Estimates from a network trained on simulations for materials that may not exist (not simulated directly):

Within ML-r2SCAN+rVV10, a (210)-oriented surface of tetragonal Cu2NiS2 [P-421m] is found to have a work function of 5.36 eV. Within ML-DFT (r2SCAN), the (10-11) surface of V11CrGe24 [R-3m] is found to have a work function of 4.55 eV. A (144)-oriented surface of orthorhombic Y6Al5In4Si5 [Amm2] was studied in ML-DFT (r2SCAN), where its work function equals 3.94 eV. A (001)-oriented surface of monoclinic La8Ir2PtAu2 [C2/m] was studied in ML-DFT (r2SCAN), where its work function equals 2.73 eV.